Source of all values: a machine-learned model estimating the named method's output, not calculations or measurements. Some random noise has been added.

System: Mg at a site normally held by Zn in the first coordination shell of an extra Ni atom between lattice sites in ZnSe; functional: ML-predicted HSE06; pair binding energy (energy of the isolated neutral defects minus that of the neutral pair): about 0.9 eV.
The impurity-modified work of separation that ML-predicted r2SCAN+rVV10 assigns to Au(001) on scheelite-type CaWO4(001) with 3.7e14 atoms/cm² of P between them (remark: this method failed a lab check: a work of adhesion's change between two substrates) is 0.5 J/m².
The ML-predicted r2SCAN value of the best-site segregation energy for the Co interstitial at the interface of Ge(110) with an overlayer of Rh (remark: an idealized interface) is -1.76 eV.
At the ML-predicted r2SCAN level, the dopant segregation energy for Mg at a site normally held by Si at the plane of contact between Ru (hcp) and SiGe(110) (remark: an idealized interface) is about -1.7 eV.
According to ML-predicted r2SCAN, the best-site segregation energy for the Ga/Si(110) interface with one N atom in an interstitial position (remark: an idealized interface) equals -1.9 eV.
Here the interfacial work of separation for the NiAl(110)/rock salt-type HfN(001) junction incorporating 6.5 atoms of N per square nanometre (remark: this method has passed no lab check, and failed one on pairs that react) is given by ML-predicted r2SCAN+rVV10 as about 3.4 J/m².
This section concerns the Bi-on-Si substitution at the Si(001) face beneath a layer of amorphous HfSiO4 (remark: an idealized interface; a learned potential made the glass), whose interface segregation energy in ML-predicted r2SCAN is -0.6 eV.
This section concerns Nb(110) on LiYF4(101) (scheelite structure) with H at 0.25 monolayer coverage where the two meet (remark: not checked against measurements), whose relaxed work of separation (impurity left on the energetically preferred surface) in ML-predicted r2SCAN is 0.5 J/m².
ML-predicted r2SCAN predicts the segregation energy (negative when the best interface site is more stable than a site inside the semiconductor) for the PtSi/Ge(111) heterointerface hosting a single Ta interstitial (remark: an idealized interface) to be about -2.8 eV.
The entry for IrGa (relaxed from COD 1523837) on Si(111) with the S_i defect at the interface (remark: an idealized interface) records the ML-predicted r2SCAN segregation energy (minimum dopant energy over interface sites minus its energy within the semiconductor) as about -2.4 eV.
Next is the Pd_i defect at the boundary between Si(001) and a film of WC (remark: an idealized interface), where ML-predicted r2SCAN puts the best-site segregation energy at -1.9 eV.
The segregation energy (energy change on moving the dopant from inside the semiconductor to its most stable interface site) for one Nb atom in an interstitial position at an interface site in the NbGe2/Ge(110) stack (remark: an idealized interface), according to ML-predicted r2SCAN, is -3.4 eV.
The table lists the ML-predicted HSE06 pair binding strength (energy by which the neutral pair lies below its separate neutral constituents) for an interstitial Au atom next to Nb on the Zn sublattice in zinc-blende ZnSe as 1.50 eV.
The ML-predicted HSE06 result for the association energy (energy released on pairing, with all species neutral) of one O atom in place of a host Te atom and the Na_i defect on neighbouring sites in CdTe (F-43m) is -0.08 eV.
When an interstitial Cl atom next to La occupying one Ca site in fluorite CaF2 is treated with ML-predicted HSE06, the pair binding strength (energy by which the neutral pair lies below its separate neutral constituents) is 7.4 eV.
